Pt5SbSe3 [P21]
functional: ML-DFT-PBEsol
formation energy: -0.32 eV/atom

Zn2NiBOs [Cm]
functional: ML-r²SCAN, quasi-harmonic to first order
mean linear thermal expansion at 300 K by r2SCAN: 9.8 10⁻⁶/K

La6Gd2O11 [Pm]
functional: ML-DFT-r2SCAN
mean electron effective mass: 1.68 m_e

Ti2SnO5 [P21/c]
functional: ML-DFT-HSE06
predicted band gap: 2.42 eV